Values estimated by a neural network for known or invented materials:

When amorphous Mg63Zn18Hf19 oxide is calculated with ML-r²SCAN+rVV10 (remark: a learned potential made the glass), the per-atom formation energy is -2.87 eV per atom.